A fitted model's guesses for materials that may not exist (not simulated directly)

Q: What does an ML model of a dielectric-dependent hybrid with spin–orbit coupling give for the interface of CaHf0.25Ti0.75O3 with PbSnO3, strained to NdScO3 (001) (remark: this method failed a lab check)?
A: The conduction-band edge of the second layer above that of the first layer is -0.19 eV.